Approximate values: calculated results with some random noise added.

Approximate HSE06 hybrid DFT puts the (1+/0) charge transition level below the CBM for the F–Mg complex (FO–MgSc) in cubic scandium oxide (Ia$\bar{3}$, No. 206) at about 5.0 eV.
Within approximate r2SCAN (VASP, unrelaxed), the segregation energy E$_{seg}$ from the bulk for the Si$_{0.5}$Ge$_{0.5}$/amorphous Ti$_{0.33}$(Si,Ge)0.67 interface (sample 4) with Sb in place of Si at site 1 of layer 4 (neighboring atoms: 1 Ge and 3 Si) comes to about -0.26 eV.
What does approximate HSE06 hybrid DFT give for the maximum saddle-point energy of jumps in which the solute moves of the Cu–vacancy pair moving on the Mg sublattice in magnesium oxide (doubly negative, unpaired electrons: 1) (remark: The lowest form has the vacancy as far from the guest as the definition allows, so they may repel, and be kept together only by the definition)? 0.7 eV.
Here the band offset CBM(GaAs) − CBM(In$_{0.125}$Ga$_{0.875}$As$_{0.6875}$Sb$_{0.3125}$) for In0.125Ga0.875As0.6875Sb0.3125/GaAs on GaAs(001) is given by approximate HSE06 + SOC as about 0.1 eV.
Within approximate r2SCAN meta-GGA, the segregation energy from bulk Si for Te in place of Ge or Si at the interface of Si0.75Ge0.25 on Si(001) (1.69×10¹⁴ per cm²) (remark: the alloy is an ordered stand-in) comes to about -0.04 eV.
Here the band offset CBM(CdS) − CBM(SnSb$_2$Te$_4$) for a hexagonal CdS(11$\bar{2}$0)/rhombohedral SnSb$_2$Te$_4$(0001) heterostructure is given by approximate r2SCAN+rVV10 with HSE06 band edges as about 0.58 eV.
As for the Be–Li complex ($\mathrm{Be_{Ga}}$–$\mathrm{Li_{i}}$) in monoclinic gallium oxide, the complex binding energy for neutral defects (isolated defects minus complex) with approximate HSE06 hybrid DFT comes out at about 4.30 eV.
Note that the approximate r2SCAN meta-GGA minimum energy found with respect to the nearest pair for charge +2 and defect–defect distance 3.74 Å for the Mg–vacancy complex (MgGa–VN) in gallium nitride is 0.3 eV.
Using approximate HSE06 hybrid DFT, we find that the complex binding energy for neutral defects (isolated defects minus complex) for the Al–N complex (AlSi–NO) in low quartz (silica) is 2.38 eV.
The approximate r2SCAN meta-GGA number for the segregation energy at the most favorable site of Sb solute in Ru at 500 K is about -0.87 eV.
The approximate r2SCAN meta-GGA number for the metastable (0/1-) charge transition level above the VBM of the C–C complex (CO–CO) in monoclinic gallium oxide is about 2.24 eV.
Question: For W on In's site next to Zn on In's site in bixbyite In2O3 (Ia-3), what is the complex binding energy for neutral defects (isolated defects minus complex) in approximate HSE06 hybrid DFT? Answer: about 3.42 eV.
Within the approximate r2SCAN meta-GGA approximation, the (2-/3-) charge transition level above the VBM for the As–vacancy complex (AsN–VGa) in gallium nitride (remark: As_N–v_Ga can rearrange into a lower defect) takes the value 2.7 eV.
